Approximate values from a learned model for materials that may not exist (not calculations)

According to ML-r²SCAN, from the Fermi surface, La6Tc3Ni13Si7 in R3m has a directionally averaged Drude plasma energy of 1.43 eV.
At the ML-DFT (r2SCAN) level, Sc₉Zn₄Fe₃₂Ni₂ in P4mm, No. 99 shows an intraband plasma frequency of 2.97 eV.
At the ML-DFT (r2SCAN) level, ZrFeGa₅ in P4/mmm, No. 123 shows an intraband plasma frequency of 3.51 eV.
At the ML-DFT (r2SCAN) level, ordered Hf₀.₇₅Zr₀.₂₅Sc₃ in P4/mmm, No. 123 shows an intraband plasma frequency of 2.32 eV.
At the ML-DFT (r2SCAN) level, Ti2MoV in Cmcm shows an intraband plasma frequency of 3.27 eV.
According to ML-DFT (r2SCAN), ordered Sr₀.₅Ca₀.₅Sn₃ in P3₂21, No. 154 has an intraband plasma frequency of 2.60 eV.
According to ML-DFT (r2SCAN), Pd₃Ag₃Au₂ in Pmmm, No. 47 has an intraband plasma frequency of 6.05 eV.
At the ML-DFT (r2SCAN) level, Y₂CuN in Cmcm, No. 63 shows an intraband plasma frequency of 2.98 eV.
According to ML-DFT (r2SCAN), BaYPd₈B₂ in P6/mmm, No. 191 has an intraband plasma frequency of 3.58 eV.
At the ML-DFT (r2SCAN) level, HfNiRhSn in F-43m shows an intraband plasma frequency of 3.75 eV.
According to ML-DFT (r2SCAN), Sr₂MgRh₄Ga₃ in P4mm, No. 99 has an intraband plasma energy at the r2SCAN level of 3.29 eV.
At the ML-r²SCAN, from the Fermi surface level, Th₄B₂C₄S in C2/m, No. 12 shows a directionally averaged Drude plasma energy of 2.09 eV.